Machine-learning estimates, not calculations

{"compound": "MgCu2-type YNi2(111)/cubic Laves phase LuIr2(111) stack", "method": "ML-estimated r2SCAN+rVV10", "work of interfacial separation [J m⁻²]": 5.19}
{"compound": "nickel(111)/titanium carbide (001) interface", "method": "ML-estimated r2SCAN+rVV10", "remark": "this method has passed no lab check, and failed one on pairs that react", "work of separation (WoS) [J m⁻²]": 3.42}
{"compound": "cubic HoTl(110)/hexagonal cadmium sulfide (11-20) stack", "method": "ML-estimated r2SCAN+rVV10", "remark": "this method failed a lab check: work of separation", "work of interfacial separation [J m⁻²]": 1.42}
{"compound": "cubic calcium(111)/tetragonal tantalum arsenide (103) stack", "method": "ML-estimated r2SCAN+rVV10", "work of interfacial separation [J m⁻²]": 2.1}
{"compound": "cubic SrMg(110)/A15 Nb3Te(110) stack", "method": "ML-estimated r2SCAN+rVV10", "work of interfacial separation [J m⁻²]": 1.99}
{"compound": "P63/mmc BN(0001) on R-3m KErTe2(0001)", "method": "ML-estimated r2SCAN+rVV10", "work of interfacial separation [J m⁻²]": 0.2}
{"compound": "face-centered cubic lead(100)/hexagonal yttrium diboride (10-10) stack", "method": "ML-estimated r2SCAN+rVV10", "work of interfacial separation [J m⁻²]": 2}
{"compound": "P63/mmc Ti2AlC(0001) on Pa-3 PdSb2(100)", "method": "ML-estimated r2SCAN+rVV10", "work of interfacial separation [J m⁻²]": 3.14}